These calculated values have been blurred a little, so none is exact

[approximate DFT-HSE06] monoclinic zirconium(IV) oxide (No. 14), Ga-vacancy pair (GaZr–VO): pairing energy ((Ga_Zr-Va_O)•• formed from Ga_Zr× + Va_O••, positive = bound) = 0.99 eV
[approximate DFT-HSE06] HfO2 (Pca21), La on Hf's site next to Ta on Hf's site: pairing energy ((La_Hf-Ta_Hf)× formed from La_Hf′ + Ta_Hf•, positive = bound) = 0.06 eV
[approximate DFT-HSE06] alpha-aluminum(III) oxide (No. 167), Ga-Mg pair (GaAl–MgAl): (-1/0) thermodynamic transition level above the valence band edge = 1.13 eV
[approximate DFT-HSE06] wurtzite gallium mononitride (No. 186), Be-vacancy pair (BeGa–VGa) (remark: Be_Ga–v_Ga(0) can rearrange into a lower defect; Be_Ga–v_Ga can rearrange into a lower defect): pairing energy (neutral defects, positive = bound) = 0.71 eV
[approximate DFT-HSE06] alpha-quartz silicon(IV) oxide, Ge-P pair (GeSi–PSi) (remark: the host may rearrange around Ge_Si–P_Si(-1)): (-1/+1) thermodynamic transition level above the valence band edge = 5.68 eV
[approximate DFT-HSE06] β-gallium sesquioxide, Mg-Zn pair (MgGa–ZnGa) (remark: the host may rearrange around Mg_Ga–Zn_Ga(+1)): (0/+1) thermodynamic transition level below the conduction band edge = 3.67 eV
[approximate DFT-r2SCAN] bixbyite yttrium sesquioxide (No. 206), Snᵢ migration, q = +4: ΔE_m for 3D migration = 1.79 eV